Formula; Symmetry; Functional; Conduction spin splitting [meV]
triclinic C18H12ClPO3; P-1; ML-r²SCAN + spin-orbit coupling; 0.0
monoclinic CaV2F12; Pc; ML-r²SCAN + spin-orbit coupling; 0.1
triclinic LiAlSi3O8; P-1; ML-r²SCAN + spin-orbit coupling; 0.0
triclinic Rb4Ca3CuBr5Cl6; P-1; ML-r²SCAN + spin-orbit coupling; 0.0
monoclinic C5H9NOSe; P2_1/c; ML-r²SCAN + spin-orbit coupling; 0.0
monoclinic RbLiMgInSbH4; Pc; ML-r²SCAN + spin-orbit coupling; 4.7
hexagonal Ba3(BO3)P; P6_3/mmc; ML-r²SCAN + spin-orbit coupling; 0.0
orthorhombic TlNb4Br11; Pmma; ML-r²SCAN + spin-orbit coupling; 0.0
orthorhombic Rb2TeO4; Pnma; ML-r²SCAN + spin-orbit coupling; 0.0
monoclinic S10H6I2; Cc; ML-r²SCAN + spin-orbit coupling; 13.0
monoclinic Li15Sn5Cl21F14; Cm; ML-r²SCAN + spin-orbit coupling; 0.0
triclinic Li6Pb2O7; P-1; ML-r²SCAN + spin-orbit coupling; 0.0
monoclinic C6H4BrGdNCl2; C2/c; ML-r²SCAN + spin-orbit coupling; 0.0
triclinic Y9Np3Bi10Pb3O42; P1; ML-r²SCAN + spin-orbit coupling; 27.0
Na3Li3Y4Ga6O18; P1; ML-r²SCAN + spin-orbit coupling; 0.0
rhombohedral LaCuPBr; R-3m; ML-r²SCAN + spin-orbit coupling; 0.0
RbLiAc2O4; Cmcm; ML-r²SCAN + spin-orbit coupling; 0.0
TlTeF; P21/m; ML-r²SCAN + spin-orbit coupling; 0.0
tetragonal NaBi(SO4)2; P4_122; ML-r²SCAN + spin-orbit coupling; 103.4
monoclinic Al3Sn2F17; C2/c; ML-r²SCAN + spin-orbit coupling; 0.0
rhombohedral CsBa2(BO3)F2; R32; ML-r²SCAN + spin-orbit coupling; 0.0
tetragonal Ac3Pa2N5S2; I4/mmm; ML-r²SCAN + spin-orbit coupling; 0.0
K3SeF; Pm-3m; ML-r²SCAN + spin-orbit coupling; 0.0
monoclinic SrYScZnO5; C2/c; ML-r²SCAN + spin-orbit coupling; 0.0
C7HFKNO4; P21/c; ML-r²SCAN + spin-orbit coupling; 0.0
triclinic C4H8Cl2N8Hg; P-1; ML-r²SCAN + spin-orbit coupling; 0.0
C2H13NO12Se2U; P-1; ML-r²SCAN + spin-orbit coupling; 0.0
cubic Li2BeZnN2; P-43n; ML-r²SCAN + spin-orbit coupling; 0.0
orthorhombic WRe3ON7H4; Pmc2_1; ML-r²SCAN + spin-orbit coupling; 35.6
rhombohedral CsInGa2Br6; R3; ML-r²SCAN + spin-orbit coupling; 22.7
tetragonal CaNp2ZnIn2Se10; P4/nmm; ML-r²SCAN + spin-orbit coupling; 0.0
rhombohedral K2Ni(TeO3)2; R-3m; ML-r²SCAN + spin-orbit coupling; 0.0